# Machine-learning estimates for known or invented materials (not first-principles results)

Calculations on amorphous SiTiO$_{x}$N$_{y}$ (Si:Ti = 88:12, O:N = 82:18) with ML-r2SCAN (remark: a learned potential made the glass) yield a ΔE$_{f}$ of -2.53 eV/atom. Calculations on amorphous Al62Si38 oxynitride with 20% N with ML-r2SCAN (remark: a learned potential made the glass) yield a ΔE$_{f}$ of -2.61 eV/atom. Calculations on amorphous As$_{23}$Ge$_{17}$S$_{60}$ with ML-r2SCAN+D3 (remark: a learned potential made the glass) yield a ΔE$_{f}$ of -0.16 eV/atom. Calculations on amorphous Ga$_{5}$Mg$_{12}$Se$_{83}$ with ML-r2SCAN+D3 (remark: a learned potential made the glass) yield a ΔE$_{f}$ of -0.22 eV/atom. Calculations on amorphous Te$_{0.9}$As$_{0.1}$ with ML-r2SCAN+D3 (remark: a learned potential made the glass) yield a ΔE$_{f}$ of 0.12 eV/atom. With ML-r2SCAN+D3, we obtain for amorphous Ga$_{23}$S$_{62}$Sb$_{10}$Si$_{5}$ (remark: a learned potential made the glass) a ΔE$_{f}$ of -0.54 eV/atom. With ML-r2SCAN+D3, we obtain for amorphous As17Sb15Si13Te27S28 (remark: a learned potential made the glass) a ΔE$_{f}$ of -0.19 eV/atom. With ML-r2SCAN+D3, we obtain for amorphous As$_{41}$Sc$_{12}$Se$_{35}$Te$_{12}$ (remark: a learned potential made the glass) a ΔE$_{f}$ of -0.22 eV/atom. Calculations on amorphous As30Se70 with ML-r2SCAN+D3 (remark: a learned potential made the glass) yield a ΔE$_{f}$ of 0.01 eV/atom. With ML-r2SCAN, we obtain for amorphous GaTaYO$_{x}$N$_{y}$ (Ga:Ta:Y = 55:34:11, O:N = 78:22) (remark: a learned potential made the glass) a ΔE$_{f}$ of -2.28 eV/atom. Calculations on amorphous As$_{6}$Ge$_{20}$Se$_{10}$Te$_{64}$ with ML-r2SCAN+D3 (remark: a learned potential made the glass) yield a ΔE$_{f}$ of 0.05 eV/atom. With ML-r2SCAN+D3, we obtain for amorphous S$_{36}$Sb$_{13}$Se$_{24}$Si$_{27}$ (remark: a learned potential made the glass) a ΔE$_{f}$ of -0.43 eV/atom. Calculations on amorphous Sb54Y41Al5 oxynitride with 31% N with ML-r2SCAN (remark: a learned potential made the glass) yield a ΔE$_{f}$ of -1.99 eV/atom. With ML-r2SCAN+D3, we obtain for amorphous As$_{6}$S$_{94}$ (remark: a learned potential made the glass) a ΔE$_{f}$ of 0.00 eV/atom. Calculations on amorphous SiYO$_{x}$N$_{y}$ (Si:Y = 92:8, O:N = 60:40) with ML-r2SCAN (remark: a learned potential made the glass) yield a ΔE$_{f}$ of -2.13 eV/atom. With ML-r2SCAN+D3, we obtain for amorphous S$_{14}$Sb$_{17}$Se$_{63}$Si$_{6}$ (remark: a learned potential made the glass) a ΔE$_{f}$ of -0.11 eV/atom. Calculations on amorphous TiSiO$_{x}$N$_{y}$ (Ti:Si = 71:29, O:N = 72:28) with ML-r2SCAN (remark: a learned potential made the glass) yield a ΔE$_{f}$ of -2.33 eV/atom. With ML-r2SCAN+D3, we obtain for amorphous Ge$_{19}$Sb$_{27}$Te$_{54}$ (remark: a learned potential made the glass) a ΔE$_{f}$ of 0.02 eV/atom. With ML-r2SCAN, we obtain for amorphous Si68La24Mg8 oxynitride with 6% N (remark: a learned potential made the glass) a ΔE$_{f}$ of -2.99 eV/atom. With ML-r2SCAN+D3, we obtain for amorphous Ge$_{24}$Se$_{63}$Si$_{13}$ (remark: a learned potential made the glass) a ΔE$_{f}$ of -0.26 eV/atom. Calculations on amorphous Ga$_{3}$Ge$_{11}$Sb$_{7}$Se$_{79}$ with ML-r2SCAN+D3 (remark: a learned potential made the glass) yield a ΔE$_{f}$ of -0.09 eV/atom. Calculations on amorphous Ge$_{0.96}$Sc$_{0.04}$O$_{1.98}$ with ML-r2SCAN (remark: a learned potential made the glass) yield a ΔE$_{f}$ of -2.14 eV/atom. Calculations on amorphous S83Sc10Al7 oxynitride with 37% N with ML-r2SCAN (remark: a learned potential made the glass) yield a ΔE$_{f}$ of -1.64 eV/atom. Calculations on amorphous La55Si39Y6 oxynitride with 24% N with ML-r2SCAN (remark: a learned potential made the glass) yield a ΔE$_{f}$ of -2.94 eV/atom. Calculations on amorphous Al$_{0.59}$Si$_{0.24}$Y$_{0.17}$O$_{1.62}$ with ML-r2SCAN (remark: a learned potential made the glass) yield a ΔE$_{f}$ of -3.20 eV/atom. With ML-r2SCAN+D3, we obtain for amorphous Sb$_{18}$Te$_{74}$Tl$_{8}$ (remark: a learned potential made the glass) a ΔE$_{f}$ of -0.02 eV/atom. Calculations on amorphous Ge$_{37}$S$_{11}$Se$_{52}$ with ML-r2SCAN+D3 (remark: a learned potential made the glass) yield a ΔE$_{f}$ of -0.19 eV/atom. Calculations on amorphous Ge$_{33}$Si$_{16}$Te$_{51}$ with ML-r2SCAN+D3 (remark: a learned potential made the glass) yield a ΔE$_{f}$ of 0.05 eV/atom. With ML-r2SCAN, we obtain for amorphous TaTeO$_{x}$N$_{y}$ (Ta:Te = 56:44, O:N = 85:15) (remark: a learned potential made the glass) a ΔE$_{f}$ of -2.07 eV/atom. Calculations on amorphous Si52Y48 oxynitride with 14% N with ML-r2SCAN (remark: a learned potential made the glass) yield a ΔE$_{f}$ of -3.08 eV/atom. Calculations on amorphous Si$_{0.44}$La$_{0.42}$Sr$_{0.09}$Ti$_{0.05}$O$_{1.7}$ with ML-r2SCAN (remark: a learned potential made the glass) yield a ΔE$_{f}$ of -3.37 eV/atom. With ML-r2SCAN, we obtain for amorphous Y46Al28Si26 oxide (remark: a learned potential made the glass) a ΔE$_{f}$ of -3.41 eV/atom.